# Approximate values from a learned model for known or invented materials (not calculations)

Calculations on AsGa₃S₃ (Cm, monoclinic) with ML-r2SCAN and PBEsol+U yield an electronic permittivity of 7.16.

Calculations on ZnMoWO6 (P21212) with ML-r²SCAN yield an electronic permittivity of 6.21.

With ML-r2SCAN and r2SCAN+rVV10, we obtain for BeMg₂Pt₁₂S₅Se₁₀ (P-1, triclinic) an electronic permittivity of 13.0.

With ML-r2SCAN0, we obtain for Ba2CaGd6O12 (Pnma) an electronic permittivity of 3.69.

Calculations on BiF₄GaS (I-4, tetragonal) with ML-r²SCAN yield an electronic permittivity by r2SCAN of 3.49.

With ML-r²SCAN, we obtain for Al₂N₄SiZn (I-42m, tetragonal) an electronic permittivity by r2SCAN of 4.54.

Calculations on Cd4V2O9 (P41) with ML-r²SCAN yield an electronic permittivity of 4.80.

Calculations on GaO₆SnTa (P4₂nm, tetragonal) with ML-r²SCAN yield an electronic permittivity by r2SCAN of 4.50.

With ML-HSE, we obtain for BeBr₆MgSr (P-3m1, trigonal) an electronic permittivity of 3.04.

Calculations on BaMg₂O₄ (I4₁/a, tetragonal) with ML-r²SCAN yield an electronic permittivity of 3.35.

Calculations on CuGaSe₃Zr (Cmcm, orthorhombic) with ML-r²SCAN yield an electronic permittivity of 14.2.

Calculations on Al₆Li₃Ni₃O₁₆ (I4/mmm, tetragonal) with ML-HSE yield an electronic permittivity of 4.39.

Calculations on CsK3Na8As4 (Fm-3m) with ML-r²SCAN yield an electronic permittivity by r2SCAN of 6.29.

With ML-r²SCAN, we obtain for zinc orthosilicate (P1, triclinic) an electronic permittivity of 3.03.

Calculations on Be₃I₂O₁₀Rb₄Zn₂ (P1, triclinic) with ML-r²SCAN yield an electronic permittivity by r2SCAN of 3.03.

Calculations on O₆TeZr₂ (P2₁/c, monoclinic) with ML-r²SCAN yield an electronic permittivity of 4.88.

With ML-HSE, we obtain for GaLaOS₂ (Pca2₁, orthorhombic) an electronic permittivity of 5.24.

Calculations on NO₂ThY (Ibca, orthorhombic) with ML-r2SCANh yield an electronic permittivity of 4.69.

Calculations on Na3CuGa20S32 (I-42m) with ML-r²SCAN yield an electronic permittivity by r2SCAN of 5.25.

With ML-r²SCAN, we obtain for CoKMo₂O₈ (C2/c, monoclinic) an electronic permittivity of 3.90.

Calculations on ordered LiBSe₁.₅S₀.₅ (I-42d, tetragonal) with ML-r²SCAN yield an electronic permittivity of 5.65.

With ML-r²SCAN, we obtain for AlB₈Fe₃Ga₄O₂₄ (C2, monoclinic) an electronic permittivity of 3.92.

Calculations on Nb₄Se₈Si (R3m, rhombohedral) with ML-r²SCAN yield an electronic permittivity by r2SCAN of 12.7.

With ML-r²SCAN, we obtain for As₂Ga₂O₇Sr (P2/c, monoclinic) an electronic permittivity of 3.20.

Calculations on CdNi₂O₄ (P2₁, monoclinic) with ML-HSE06, on the structure from r2SCAN+U yield an electronic permittivity of 6.99.

Calculations on Al₂In₄P₃Sb₃ (Cm, monoclinic) with ML-r2SCAN and r2SCAN+rVV10 yield an electronic permittivity of 11.1.

With ML-r²SCAN, we obtain for Ga8H8Se7O (P42/mmc) an electronic permittivity by r2SCAN of 5.86.

With ML-HSE, we obtain for Mg2Ge (Fm-3m) an electronic permittivity of 13.0.

With ML-r²SCAN, we obtain for Ca2TiSn2O8 (C2/m) an electronic permittivity of 3.78.

With ML-r²SCAN, we obtain for BiFSe₂Sr (P4/nmm, tetragonal) an electronic permittivity of 14.5.

With ML-HSE, we obtain for cubic rubidium copper trifluoride an electronic permittivity of 2.53.

With ML-r²SCAN, we obtain for H₅MgRb₃ (I4/mcm, tetragonal) an electronic permittivity of 2.70.